Approximate values from a learned model for materials that may not exist (not calculations):

crystal; space group; case; method; remark; ΔEf(q = 0) with the Fermi energy at the VBM [eV]
Fe2Se3V; P2_1/m; selenium antisite on the vanadium site, growth conditions giving the lowest defect formation energy; ML-r2SCAN with HSE06 band edges; further charges may be stable; 1.53
Bi2BrDyO4; P4/mmm; bromine vacancy, growth conditions giving the lowest defect formation energy; ML-r2SCAN with HSE06 band edges; further charges may be stable; 0.46
MnNa6S4; P6_3mc; sodium antisite on the sulfur site, growth conditions giving the lowest defect formation energy; ML-r2SCAN with HSE06 band edges; further charges may be stable; 2.12
Si3N4; Fd-3m; B on Si's site, in the growth that favours it most; ML-r2SCAN with HSE06 band edges; further charges may be stable; 4.50
AgBiCa2S4; Fmm2; hydrogen interstitial defect, growth conditions giving the lowest defect formation energy; ML-r2SCAN with HSE06 band edges; further charges may be stable; 1.72
SrGa2S4; Fddd; interstitial Ga, in the growth that favours it most; ML-r2SCAN with HSE06 band edges; further charges may be stable; 2.82
SnZr; F-43m; zirconium antisite on the tin site, growth conditions giving the lowest defect formation energy; ML-r2SCAN+rVV10 with HSE06 band edges; further charges may be stable; 1.94
PdSe; P42/mbc; I on Se's site, in the growth that favours it most; ML-r2SCAN with HSE06 band edges; further charges may be stable; 1.47
As4Bi6Br45K9Tl6; P-3m1; tellurium-for-bromine substitution, growth conditions giving the lowest defect formation energy; ML-r2SCAN+rVV10 with HSE06 band edges; further charges may be stable; 1.46
Ba2ScTaO6; Fm-3m; Hf on Sc's site, in the growth that favours it most; ML-r2SCAN with HSE06 band edges; further charges may be stable; 0.44
cubic InN; -; magnesium-for-indium substitution, growth conditions giving the lowest defect formation energy; ML-r2SCAN with HSE06 band edges; further charges may be stable; 1.41
ordered Ga0.875Al0.125As; F-43m; arsenic self-interstitial, growth conditions giving the lowest defect formation energy; ML-r2SCAN with HSE06 band edges; further charges may be stable; 3.65
ordered GaAs0.875P0.125; F-43m; arsenic self-interstitial, growth conditions giving the lowest defect formation energy; ML-r2SCAN with HSE06 band edges; further charges may be stable; 3.59
FSTb; P4/nmm; yttrium-for-terbium substitution, growth conditions giving the lowest defect formation energy; ML-r2SCAN with HSE06 band edges; further charges may be stable; 0.04
Ag6CdSe9Si3Te3Zn2; C2/c; selenium antisite on the tellurium site, growth conditions giving the lowest defect formation energy; ML-r2SCAN+rVV10 with HSE06 band edges; further charges may be stable; -0.04
CdGa4As4Se; R3m; Si on Ga's site, in the growth that favours it most; ML-r2SCAN with HSE06 band edges; further charges may be stable; 0.59